# Estimates from a network trained on simulations for real and hypothetical materials (not calculations)

At the ML-r2SCAN+rVV10 with HSE06 band edges level, a cubic Cu3VS4(100)/hexagonal Si3N4(10-10) stack, coincidence cell 2 shows a barrier height for holes going from the film to the substrate of 0.57 eV.

At the ML-r2SCAN+rVV10 with HSE06 band edges level, P-1 HfZrO4(101) [baddeleyite (-101)] on I-42d AgAlTe2(101) shows a barrier height for holes going from the film to the substrate of -3.12 eV.

At the ML-r2SCAN+rVV10 with HSE06 band edges level, a tetragonal NdOBr(001)/monoclinic SrBi2O4(100) stack (remark: 4f levels left out) shows a barrier height for holes going from the film to the substrate of -2.23 eV.

According to ML-r2SCAN+rVV10 with HSE06 band edges, P-4m2 InGaP2(100) [zincblende (110)] on Pnma Sr3SiO(100) has a barrier height for holes going from the film to the substrate of -0.72 eV.

At the ML-r2SCAN+rVV10 with HSE06 band edges level, a monoclinic BiO2(100)/orthorhombic Ta3N5(110) stack shows a barrier height for holes going from the film to the substrate of -1.17 eV.

According to ML-r2SCAN+rVV10 with HSE06 band edges, a PbFCl-type CaHBr(001)/vacancy-ordered double perovskite Cs2ZrCl6(111) stack has a barrier height for holes going from the film to the substrate of 0.68 eV.

According to ML-r2SCAN+rVV10 with HSE06 band edges, a trigonal La2O2S(0001)/orthorhombic MoO3(100) stack has a barrier height for holes going from the film to the substrate of 2.67 eV.

According to ML-r2SCAN+rVV10 with HSE06 band edges, a HfO2(001) (Pbca)/tetragonal Li2CN2(101) stack has a barrier height for holes going from the film to the substrate of -1.89 eV.

According to ML-r2SCAN+rVV10 with HSE06 band edges, P-4m2 AlGaAs2(001) [zincblende (100)] on Pnnm InS(010) has a barrier height for holes going from the film to the substrate of 0.55 eV.

According to ML-r2SCAN+rVV10 with HSE06 band edges, a zircon-type CaCrO4(100)/palmierite-type Ba3P2O8(0001) stack has a barrier height for holes going from the film to the substrate of -2.09 eV.

According to ML-r2SCAN+rVV10 with HSE06 band edges, P-3m1 SnS2(0001) on R-3m GaGeTe(0001) has a barrier height for holes going from the film to the substrate of -2.27 eV.

At the ML-r2SCAN+rVV10 with HSE06 band edges level, a rhombohedral Ca2PI(10-14)/PbFCl-type LaSF(001) stack shows a barrier height for holes going from the film to the substrate of 1.62 eV.

According to ML-r2SCAN+rVV10 with HSE06 band edges, an ε-GaSe(0001)/trigonal Ag2BaS2(0001) stack has a barrier height for holes going from the film to the substrate of -0.38 eV.

At the ML-r2SCAN+rVV10 with HSE06 band edges level, a cubic GaAs(110)/cubic GaP(110) stack, coincidence cell 2 shows a barrier height for holes going from the film to the substrate of 0.50 eV.

At the ML-r2SCAN+rVV10 with HSE06 band edges level, an orthorhombic Ag3PSe4(010)/tetragonal ZrO2(101) stack shows a barrier height for holes going from the film to the substrate of 2.56 eV.

According to ML-r2SCAN+rVV10 with HSE06 band edges, a cubic ZnS(110)/tetragonal Sr3SiO5(101) stack has a barrier height for holes going from the film to the substrate of 0.76 eV.

At the ML-r2SCAN+rVV10 with HSE06 band edges level, an orthorhombic InS(100)/zinc-blende AlSb(110) stack shows a barrier height for holes going from the film to the substrate of -1.52 eV.

According to ML-r2SCAN+rVV10 with HSE06 band edges, a monoclinic SrNb2O6(011)/orthorhombic CaSc2O4(101) stack has a barrier height for holes going from the film to the substrate of -0.47 eV.

According to ML-r2SCAN+rVV10 with HSE06 band edges, R-3m B6As(10-11) on Fd-3m ZnRh2O4(110) has a barrier height for holes going from the film to the substrate of 0.01 eV.

At the ML-r2SCAN+rVV10 with HSE06 band edges level, a wurtzite-derived Mg2PN3(100)/TiO2(101) (P4_2/mnm) stack shows a barrier height for holes going from the film to the substrate of 0.78 eV.

According to ML-r2SCAN+rVV10 with HSE06 band edges, a rock-salt LiI(110)/cubic LuNiSb(110) stack, coincidence cell 3 has a barrier height for holes going from the film to the substrate of -3.31 eV.

At the ML-r2SCAN+rVV10 with HSE06 band edges level, a cubic RbF(100)/rhombohedral LaAlO3(01-12) stack shows a barrier height for holes going from the film to the substrate of -3.32 eV.

According to ML-r2SCAN+rVV10 with HSE06 band edges, Pnma LaAsTe(001) on P-3m1 Pr2O2S(01-11) (remark: 4f levels left out) has a barrier height for holes going from the film to the substrate of 2.30 eV.

At the ML-r2SCAN+rVV10 with HSE06 band edges level, a cubic CsF(110)/hexagonal ZnO(11-20) stack shows a barrier height for holes going from the film to the substrate of -1.85 eV.

According to ML-r2SCAN+rVV10 with HSE06 band edges, a perovskite GdGaO3(110)/rhombohedral LiCoO2(10-14) stack (remark: 4f levels left out) has a barrier height for holes going from the film to the substrate of -1.47 eV.

At the ML-r2SCAN+rVV10 with HSE06 band edges level, a trigonal SiO2(10-10)/α-SeO2(100) stack shows a barrier height for holes going from the film to the substrate of -1.88 eV.

According to ML-r2SCAN+rVV10 with HSE06 band edges, a cubic PrN(100)/cubic CaTe(100) stack (remark: 4f levels left out) has a barrier height for holes going from the film to the substrate of 0.25 eV.

At the ML-r2SCAN+rVV10 with HSE06 band edges level, Fm-3m Na2O(111) on Fm-3m NaCl(100) shows a barrier height for holes going from the film to the substrate of 2.80 eV.

According to ML-r2SCAN+rVV10 with HSE06 band edges, Fm-3m NaCl(100) on I4/mmm Sr4As2O(001) has a barrier height for holes going from the film to the substrate of -4.02 eV.

According to ML-r2SCAN+rVV10 with HSE06 band edges, an orthorhombic LaOS(110)/cubic BaSnO3(110) stack, coincidence cell 2 has a barrier height for holes going from the film to the substrate of 2.82 eV.

At the ML-r2SCAN+rVV10 with HSE06 band edges level, a trigonal Sm2O2S(01-11)/tetragonal CuGaSe2(110) stack, coincidence cell 2 (remark: 4f levels left out) shows a barrier height for holes going from the film to the substrate of -1.45 eV.

According to ML-r2SCAN+rVV10 with HSE06 band edges, R-3m SnSb2Te4(0001) on P4/nmm BiOF(001) has a barrier height for holes going from the film to the substrate of 2.78 eV.